amorphous molybdenum-copper-hafnium (78 at.% Mo, 16 at.% Cu and 6 at.% Hf) was studied in ML-DFT (r2SCAN) (remark: a learned potential made the glass), where its formation energy equals 0.31 eV/atom. I4/mcm Nb5Si3(110) on P42/nmc HfO2(100) was studied in ML-r²SCAN+rVV10 with HSE06 band edges (remark: this method failed a lab check), where its electron barrier equals 1.96 eV. MgZnGeSe2S2 (P21/m) was studied in ML-r²SCAN+rVV10, where its electron effective mass equals 0.44 m_e. Within ML-DFT (r2SCAN), LaOs2 on β-Ga2O3(-201) is found to have an interface energy of -3.23 J/m². Within an ML model of a learned potential, melt-quenched amorphous gallium-germanium-silicon-tellurium (15 at.% Ga, 24 at.% Ge, 8 at.% Si and 53 at.% Te) is found to have a density of 5.02 g/cm³. Within ML-DFT (PBEsol), La2ScSe3 (P-3m1) is found to have a bulk modulus of 82 GPa. Within ML-DFT (r2SCAN), CdZnSeS (R3m) is found to have a static dielectric constant of 9.5. Within ML-r²SCAN+rVV10, melt-quenched amorphous SiN0.316 (mass density 2.592 g cm⁻³) (remark: a learned potential made the glass) is found to have a formation energy of -0.23 eV/atom. C5H6NO7V3 (P2_1) was studied in ML-r²SCAN+rVV10, where its bulk modulus equals 27.2 GPa. Paired Pt-on-Pu and Pu-on-Pt antisites in PuPt5 (P6/mmm) (charge: 0) was studied in ML-DFT (r2SCAN), where its energy to exchange two nearby atoms equals 3.67 eV. the Zr3Al2Ga7Cu8 (11-20) surface (P6/mmm) was studied in an ML model of the study of adsorption in HSE06+D4 (starting from r²SCAN's structures), where its adsorption energy of OH by HSE06+D4 equals -1.67 eV. Within ML-r²SCAN+rVV10, a stack of two ZrSiTe3 monolayers (remark: this method failed a lab check) is found to have a work of separation of 0.305 J/m².